Crystal & Symmetry & Theory & Below-bandgap Fresnel reflectance \\
\hline
Ga7RhTiO8 & F-43m, cubic & ML-DFT (r2SCAN) & 0.179 \\
monoclinic Cu$_{2}$MgSiO$_{5}$ & C2/m & ML-hybrid DFT (HSE06) & 0.086 \\
tetragonal Rb$_{3}$CoCl$_{5}$ & I4/mcm & ML-r2SCAN+U and HSE06 & 0.0523 \\
monoclinic Cu$_{3}$AlGeS$_{5}$ & P2$_{1}$ & ML-r2SCAN and HSE06 & 0.194 \\
LaMgP2 & P21/c & ML-r2SCAN and r2SCAN+rVV10 & 0.285 \\
hexagonal NaInCr$_{4}$Se$_{8}$ & P6$_{3}$ & ML-hybrid DFT (HSE06) & 0.235 \\
monoclinic Sn$_{3}$V$_{2}$O$_{9}$(O$_{2}$) & C2/m & ML-hybrid DFT (HSE06) & 0.115 \\
monoclinic YLa$_{3}$(BO$_{3}$)$_{4}$ & Cm & ML-DFT (r2SCAN) & 0.092 \\
La4Ti3O12 & P-1 & ML-hybrid DFT (HSE06) & 0.130 \\
hexagonal NaSrP & P6$_{3}$mc & ML-r2SCAN and r2SCAN+rVV10 & 0.193 \\
IrTaO4 & I41md & ML-DFT (r2SCAN) & 0.219 \\
MnCr4OF14 & Pnna & ML-hybrid DFT (HSE06) & 0.0589 \\
K2GeF6 & P21/c & ML-DFT (r2SCAN) & 0.0271 \\
monoclinic Ni(AsF$_{3}$)$_{2}$(AsF$_{6}$)$_{2}$ & P2$_{1}$/c & ML-r2SCAN+U+rVV10 and HSE06 & 0.0356 \\
trigonal Li$_{2}$FeO$_{2}$ & P$\bar{3}$m1 & ML-r2SCAN+U and HSE06 & 0.099 \\
In7AlP8 & F-43m & ML-r2SCAN and r2SCAN+rVV10 & 0.254 \\
monoclinic lead pyrotantalate (Pb$_{2}$Ta$_{2}$O$_{7}$) & P2/c & ML-r2SCAN and PBEsol+U & 0.174 \\
Cs3GaS3 & P21/m & ML-hybrid DFT (HSE06) & 0.094 \\
Be4Al3InO10 & P63/mmc & ML-hybrid DFT (HSE06) & 0.072 \\
trigonal Ca$_{7}$Sn$_{10}$Au$_{14}$Se$_{26}$S$_{7}$ & P$\bar{3}$ & ML-hybrid DFT (HSE06) & 0.227 \\
CaPb2CO6 & R3 & ML-DFT (r2SCAN) & 0.130 \\
orthorhombic copper selenate (CuSeO$_{4}$) & Pnma & ML-hybrid DFT (HSE06) & 0.086 \\
buetschliite (K$_{2}$Ca(CO$_{3}$)$_{2}$) & - & ML-DFT (r2SCAN) & 0.0482 \\
tetragonal Ba$_{7}$SrCd$_{8}$O$_{16}$ & I$\bar{4}$ & ML-DFT (r2SCAN) & 0.128 \\
monoclinic ZnSrSiS$_{4}$ & P2$_{1}$/m & ML-r2SCAN and r2SCAN+rVV10 & 0.136 \\
LiTbO2 & I41/amd & ML-DFT (r2SCAN) & 0.097 \\
triclinic BaAu$_{2}$GeSe$_{3}$S & P1 & ML-hybrid DFT (HSE06) & 0.192 \\
monoclinic strontium hexafluoroaurate (SrAu$_{2}$F$_{12}$) & P2 & ML-r2SCAN and r2SCAN+rVV10 & 0.0545 \\
triclinic La$_{4}$MgHg$_{2}$O$_{12}$ & P$\bar{1}$ & ML-r2SCAN+U and HSE06 & 0.128 \\
orthorhombic Bi$_{3}$GaO$_{6}$ & Cmc2$_{1}$ & ML-hybrid DFT (HSE06) & 0.155 \\
orthorhombic LiNd$_{2}$IO$_{6}$ & Imm2 & ML-hybrid DFT (HSE06) & 0.107 \\
AgCoCdSiS4 & I-4 & ML-hybrid DFT (HSE06) & 0.174 \\